# Learned estimates of DFT results for known or invented materials (not simulated directly)

With ML-r²SCAN+rVV10, we obtain for a Pd(110) contact to ML GeS a unrelaxed work of separation of 3.46 J/m².